These calculated values have been blurred a little, so none is exact

approximate HSE06 predicts that a vacant C site with the V_C defect as its nearest neighbour in 4H-SiC has a transition level below conduction band (-1/-2) of -0.11 eV. approximate HSE06 gives a single Cl atom replacing Se in the first coordination shell of a single Al atom replacing Zn in zinc-blende ZnSe (remark: the host may rearrange around Al_Zn–Cl_Se(0)) a E_C − ε(+2/0) of -0.01 eV. approximate HSE06 predicts that Mg on In's site next to Zn on In's site in bixbyite In2O3 in Ia-3 (remark: the host may rearrange around Mg_In–Zn_In(+1); the host may rearrange around Zn_In(+1)) has a binding energy (positive if they attract) (Mg_In(0) + Zn_In(+1) → Mg_In–Zn_In(+1)) of 1.62 eV. approximate HSE06 gives one F atom in place of a host O atom in the first coordination shell of substitutional N on the O site in α-Al2O3 a location of ε(+2/+1) above the valence band edge of 0.92 eV. approximate HSE06 gives the nearest-neighbour pair of the Ga-on-Sn substitution and a single Ga atom replacing Sn in α-SnO a binding energy of the complex formed via Ga_Sn(-1) + Ga_Sn(-1) → Ga_Sn–Ga_Sn(-2) of 0.05 eV. approximate HSE06 gives the F_O-V_Hf complex in Hf0.5Zr0.5O2 in hafnia's polar orthorhombic form, with Hf and Zr in alternate (001) planes (remark: F_O–v_Hf(+1) can rearrange into a lower defect; the host may rearrange around F_O–v_Hf(+1); F_O–v_Hf can rearrange into a lower defect; v_Hf(0) can rearrange into a lower defect; the host may rearrange around v_Hf(0); v_Hf can rearrange into a lower defect) a binding energy of the complex formed via F_O(+1) + v_Hf(0) → F_O–v_Hf(+1) of 1 eV. approximate HSE06 predicts that a complex of Ga at a Zr site and La in place of one Zr atom in monoclinic ZrO2 in P21/c has an energy gain upon Ga_Zr(-1) + La_Zr(-1) → Ga_Zr–La_Zr(-2) of 0.05 eV. approximate r2SCAN predicts that the +1 state of diffusing Li interstitials in cuprite Cu2O has a long-range migration barrier (in all three dimensions) of 0.1 eV. approximate HSE06 predicts that Na migration by the interstitial mechanism in Ge in Fd-3m (diamond-cubic, charge +1) has an activation energy for migration (in all three dimensions) of 0.79 eV. approximate HSE06 predicts that the O_N-Si_Ga pair in wurtzite GaN has a binding energy when E_F lies at the conduction band's bottom of -0.53 eV. approximate HSE06 predicts that the first-neighbour pair formed by one Al atom in place of a host C atom and a single C vacancy in C in Fd-3m has a binding energy (positive if they attract) (Al_C(-1) + v_C(-1) → Al_C–v_C(-2)) of 6.07 eV. approximate r2SCAN gives interstitial Zr diffusion in Si3N4 in P63/m (β-phase, charge +2, unpaired electrons: 2) an activation energy for migration (along [0 0 1]) of 0.73 eV. approximate HSE06 gives an extra, interstitial H atom paired with a H atom at an interstitial site in rutile TiO2 (remark: sensitive to the host's soft mode) a binding energy when E_F lies at the host's own trapped hole's level of 0.44 eV. approximate HSE06 predicts that Re substituting for Mo directly beside O substituting for S in 2H-MoS2 (remark: the donor level of Re_Mo is probably too deep) has a neutral complex dissociation energy of -0.3 eV. approximate HSE06 predicts that the N-on-O substitution adjacent to one Fe atom in place of a host Ga atom in β-Ga2O3 in C2/m has an energy of the +1/0 transition below the conduction band bottom of 2.28 eV. approximate HSE06 gives the nearest-neighbour pair of substitutional C on the B site and the Mg_B substitutional defect in h-BN a binding energy for E_F pinned at the valence band's top of -0.05 eV. approximate HSE06 predicts that a nearest-neighbor pair of P at a Si site and B on the Si site in sinoite (Si2N2O) has a binding energy (attraction positive) for B_Si(-1) + P_Si(+1) → B_Si–P_Si(0) of 1.14 eV. approximate HSE06 predicts that Zr replacing a Hf atom paired with the Hf vacancy in monoclinic HfO2 (remark: the host may rearrange around Zr_Hf–v_Hf(+1); a lower state of Zr_Hf–v_Hf(+1) may be missing; the host may rearrange around Zr_Hf–v_Hf(0)) has a ε(+1/0) above the valence band maximum of 0.8 eV. approximate HSE06 predicts that Ta occupying one W site paired with an empty W lattice site at nearest-neighbour distance in bulk 2H-WS2 (remark: Ta_W–v_W(-3) may not be converged) has a binding energy (positive if they attract) (Ta_W(-1) + v_W(-2) → Ta_W–v_W(-3)) of -0.88 eV. approximate r2SCAN gives substitutional Pt on the Au sublattice diffusing with a Au vacancy in Au (fcc) a kinetic barrier to long-range diffusion (in all three dimensions) of 1.62 eV. approximate r2SCAN gives substitutional O on the Se sublattice diffusing with a Se vacancy in the 0 charge state in WSe2 in P63/mmc (bulk 2H) a migration energy (within the (0 0 1) plane) of 3.42 eV. approximate HSE06 gives the B_Ge-V_Si complex in zinc-blende SiGe in F-43m (an ordered alloy) a binding energy (positive if they attract) (B_Ge(-1) + v_Si(+1) + h⁺ → B_Ge–v_Si(+1)) of 0.45 eV. approximate HSE06 gives the H interstitial and a single Mg atom replacing Sc on neighbouring sites in bixbyite Sc2O3 an association energy for Mg_Sc(-1) + H_i(+1) → Mg_Sc–H_i(0) of 0.77 eV. approximate HSE06 gives S occupying one As site next to B substituting for Ga in zinc-blende GaAs a complex binding energy for total charge +1 of -0.11 eV.